{"compound": "junction between In0.5Al0.1875Ga0.3125As and AlP on In0.375Al0.625As(001)", "method": "ML-HSE06+SOC", "remark": "this method failed a lab check", "hole barrier from In0.5Al0.1875Ga0.3125As into AlP [eV]": 0.60}
{"compound": "junction between GaN and In0.3125Al0.1875Ga0.5N on GaN(10−10)", "method": "ML-HSE06+SOC", "remark": "this method failed a lab check", "hole barrier from GaN into In0.3125Al0.1875Ga0.5N [eV]": -0.16}
{"compound": "junction between InP and In0.5625Al0.4375As on GaAs(001)", "method": "ML-HSE06+SOC", "remark": "this method failed a lab check", "hole barrier from InP into In0.5625Al0.4375As [eV]": -0.26}
{"compound": "junction between In0.3125Ga0.6875As0.25Sb0.75 and AlAs0.625Sb0.375 on AlAs(001)", "method": "ML-HSE06+SOC", "remark": "this method failed a lab check", "hole barrier from In0.3125Ga0.6875As0.25Sb0.75 into AlAs0.625Sb0.375 [eV]": 0.95}
{"compound": "junction between GaAs0.375Sb0.625 and AlSb on InAs(001)", "method": "ML-HSE06+SOC", "remark": "this method failed a lab check", "hole barrier from GaAs0.375Sb0.625 into AlSb [eV]": 0.34}
{"compound": "junction between Si0.09375Ge0.90625 and Si0.53125Ge0.46875 on Si(001)", "method": "ML-HSE06+SOC", "remark": "this method failed a lab check", "hole barrier from Si0.09375Ge0.90625 into Si0.53125Ge0.46875 [eV]": 0.47}
{"compound": "GaAs/Al0.25Ga0.75As on In0.5Al0.5P(001)", "method": "ML-HSE06+SOC", "remark": "this method failed a lab check", "hole barrier from GaAs into Al0.25Ga0.75As [eV]": 0.15}
{"compound": "junction between AlAs0.875Sb0.125 and In0.375Al0.625P on GaAs(001)", "method": "ML-HSE06+SOC", "remark": "this method failed a lab check", "hole barrier from AlAs0.875Sb0.125 into In0.375Al0.625P [eV]": 0.56}
{"compound": "junction between In0.0625Al0.9375As0.25P0.75 and GaAs0.4375P0.5625 on In0.25Al0.75As(001)", "method": "ML-HSE06+SOC", "remark": "this method failed a lab check", "hole barrier from In0.0625Al0.9375As0.25P0.75 into GaAs0.4375P0.5625 [eV]": -0.60}
{"compound": "InAs/GaAs0.4375Sb0.5625 on GaSb(001)", "method": "ML-HSE06+SOC", "remark": "this method failed a lab check", "hole barrier from InAs into GaAs0.4375Sb0.5625 [eV]": -0.47}
{"compound": "junction between Hg0.375Zn0.625S and In0.3125Ga0.6875As on InP(001)", "method": "ML-HSE06+SOC", "remark": "this method failed a lab check", "hole barrier from Hg0.375Zn0.625S into In0.3125Ga0.6875As [eV]": -0.86}
{"compound": "junction between Al0.75Ga0.25As and In0.6875Ga0.3125As on GaAs(001)", "method": "ML-HSE06+SOC", "remark": "this method failed a lab check", "hole barrier from Al0.75Ga0.25As into In0.6875Ga0.3125As [eV]": -0.65}
{"compound": "junction between Al0.875Ga0.125As0.8125P0.1875 and GaAs0.3125P0.6875 on GaAs(001)", "method": "ML-HSE06+SOC", "remark": "this method failed a lab check", "hole barrier from Al0.875Ga0.125As0.8125P0.1875 into GaAs0.3125P0.6875 [eV]": -0.39}
{"compound": "Al0.625Ga0.375Sb/In0.875Ga0.125As0.5625P0.4375 on InP(001)", "method": "ML-HSE06+SOC", "remark": "this method failed a lab check", "hole barrier from Al0.625Ga0.375Sb into In0.875Ga0.125As0.5625P0.4375 [eV]": 0.75}
{"compound": "junction between InP0.75Sb0.25 and InP0.6875Sb0.3125 on GaSb(110)", "method": "ML-HSE06+SOC", "remark": "this method failed a lab check", "hole barrier from InP0.75Sb0.25 into InP0.6875Sb0.3125 [eV]": -0.06}
{"compound": "Al0.1875Ga0.8125N/In0.0625Al0.9375N on Al0.75Ga0.25N(0001)", "method": "ML-HSE06+SOC", "remark": "this method failed a lab check", "hole barrier from Al0.1875Ga0.8125N into In0.0625Al0.9375N [eV]": 0.52}
{"compound": "junction between In0.8125Ga0.1875As and AlP on GaAs(001)", "method": "ML-HSE06+SOC", "remark": "this method failed a lab check", "hole barrier from In0.8125Ga0.1875As into AlP [eV]": 1.16}
{"compound": "GaP/In0.6875Ga0.3125As0.5P0.5 on GaSb(001)", "method": "ML-HSE06+SOC", "remark": "this method failed a lab check", "hole barrier from GaP into In0.6875Ga0.3125As0.5P0.5 [eV]": 0.16}
{"compound": "junction between MgSe and In0.25Al0.0625Ga0.6875As0.75Sb0.25 on InP(001)", "method": "ML-HSE06+SOC", "remark": "this method failed a lab check", "hole barrier from MgSe into In0.25Al0.0625Ga0.6875As0.75Sb0.25 [eV]": -2.07}
{"compound": "In0.3125Ga0.6875As/AlSb on InAs(001)", "method": "ML-HSE06+SOC", "remark": "this method failed a lab check", "hole barrier from In0.3125Ga0.6875As into AlSb [eV]": 0.02}
{"compound": "junction between Al0.625Ga0.375As0.8125P0.1875 and In0.25Al0.75As0.75P0.25 on GaAs(001)", "method": "ML-HSE06+SOC", "remark": "this method failed a lab check", "hole barrier from Al0.625Ga0.375As0.8125P0.1875 into In0.25Al0.75As0.75P0.25 [eV]": 0.04}
{"compound": "junction between In0.1875Al0.8125As0.3125P0.6875 and Ge on GaAs(001)", "method": "ML-HSE06+SOC", "remark": "this method failed a lab check", "hole barrier from In0.1875Al0.8125As0.3125P0.6875 into Ge [eV]": -1.34}
{"compound": "junction between GaAs and Al0.25Ga0.75As0.25Sb0.75 on GaAs(001)", "method": "ML-HSE06+SOC", "remark": "this method failed a lab check", "hole barrier from GaAs into Al0.25Ga0.75As0.25Sb0.75 [eV]": -0.82}
{"compound": "junction between In0.875Ga0.125N0.8125Sb0.1875 and Si0.03125Ge0.96875 on GaAs(110)", "method": "ML-HSE06+SOC", "remark": "this method failed a lab check", "hole barrier from In0.875Ga0.125N0.8125Sb0.1875 into Si0.03125Ge0.96875 [eV]": 0.01}
{"compound": "junction between In0.125Al0.875As and AlAs0.9375P0.0625 on AlAs0.5625P0.4375(001)", "method": "ML-HSE06+SOC", "remark": "this method failed a lab check", "hole barrier from In0.125Al0.875As into AlAs0.9375P0.0625 [eV]": 0.19}
{"compound": "In0.6875Ga0.3125As/Al0.8125Ga0.1875P on GaAs(001)", "method": "ML-HSE06+SOC", "remark": "this method failed a lab check", "hole barrier from In0.6875Ga0.3125As into Al0.8125Ga0.1875P [eV]": 1.01}
{"compound": "junction between Al0.5Ga0.5As0.0625Sb0.9375 and In0.25Al0.5625Ga0.1875As0.375Sb0.625 on InAs(001)", "method": "ML-HSE06+SOC", "remark": "this method failed a lab check", "hole barrier from Al0.5Ga0.5As0.0625Sb0.9375 into In0.25Al0.5625Ga0.1875As0.375Sb0.625 [eV]": 0.19}
{"compound": "junction between AlAs and Al0.4375Ga0.5625As0.75P0.25 on InP(001)", "method": "ML-HSE06+SOC", "remark": "this method failed a lab check", "hole barrier from AlAs into Al0.4375Ga0.5625As0.75P0.25 [eV]": -0.29}
{"compound": "In0.625Ga0.375As/AlAs on GaAs0.75Sb0.25(001)", "method": "ML-HSE06+SOC", "remark": "this method failed a lab check", "hole barrier from In0.625Ga0.375As into AlAs [eV]": 0.62}
{"compound": "junction between Hg0.0625Zn0.9375S0.5Te0.5 and Zn0.3125Cd0.1875Mg0.5S0.4375Se0.5625 on ZnSe(001)", "method": "ML-HSE06+SOC", "remark": "this method failed a lab check", "hole barrier from Hg0.0625Zn0.9375S0.5Te0.5 into Zn0.3125Cd0.1875Mg0.5S0.4375Se0.5625 [eV]": 1.19}
{"compound": "junction between Al0.4375Ga0.5625As and In0.125Ga0.875As0.75Sb0.25 on GaAs(001)", "method": "ML-HSE06+SOC", "remark": "this method failed a lab check", "hole barrier from Al0.4375Ga0.5625As into In0.125Ga0.875As0.75Sb0.25 [eV]": -0.70}
{"compound": "junction between In0.1875Al0.8125As0.8125Sb0.1875 and InAs on In0.375Al0.625As(001)", "method": "ML-HSE06+SOC", "remark": "this method failed a lab check", "hole barrier from In0.1875Al0.8125As0.8125Sb0.1875 into InAs [eV]": -0.36}